{"formula": "La4P3Se", "sg": "I4/mmm", "xc": "ML-r2SCAN meta-GGA", "phonon-limited resistivity at 300 K [μΩ cm]": 22.0}